Sr3Lu4B2AuBr3N8 [P-1] | ML-r2SCAN shifted to the HSE06 gap | birefringence at 589 nm: 0.3
Na$_2$HgTe$_2$ [Ibam] | ML-r2SCAN shifted to the HSE06 gap | birefringence at 589 nm: 0.5
Cs3K3Rb2Sn2O8 [P21/c] | ML-r2SCAN shifted to the HSE06 gap | birefringence at 589 nm: 0.021
P$_3$CrO$_6$ [R3] | ML-r2SCAN+U shifted to the HSE06 gap | birefringence at 589 nm: 0.09
K$_2$Li$_2$NpSe$_4$ [C2/m] | ML-r2SCAN shifted to the HSE06 gap | birefringence at 589 nm: 0.23
β-sodium metaaluminate | ML-r2SCAN+rVV10 shifted to the HSE06 gap | birefringence at 589 nm: 0.005
K6Be2Co3Ge3Te14 [P21] | ML-r2SCAN+rVV10 shifted to the HSE06 gap | birefringence at 589 nm: 0.5
Cs$_2$Cu$_2$ZrS$_4$ [C222] | ML-r2SCAN+rVV10 shifted to the HSE06 gap | birefringence at 589 nm: 0.13
NaPuPb$_2$Cl$_8$ [P2$_1$] | ML-r2SCAN+rVV10 shifted to the HSE06 gap | birefringence at 589 nm: 0.03
SrCa$_4$ZrOs$_2$O$_{15}$ [P6$_3$cm] | ML-r2SCAN shifted to the HSE06 gap | birefringence at 589 nm: 0.16
Na4GaF7 [P-1] | ML-r2SCAN+U shifted to the HSE06 gap | birefringence at 589 nm: 0.004
RbSc$_3$Ag$_4$S$_7$ [C2/m] | ML-r2SCAN shifted to the HSE06 gap | birefringence at 589 nm: 0.15
Rb$_2$NaAgF$_6$ [Pm] | ML-r2SCAN shifted to the HSE06 gap | birefringence at 589 nm: 0.07
Ga3S3I [Pnma] | ML-r2SCAN+rVV10 shifted to the HSE06 gap | birefringence at 589 nm: 0.09
Mn$_2$In$_4$O$_9$ [C2/c] | ML-r2SCAN+U shifted to the HSE06 gap | birefringence at 589 nm: 0.18
Li3OCl [Pm-3m] | ML-r2SCAN+rVV10 shifted to the HSE06 gap | birefringence at 589 nm: 0.003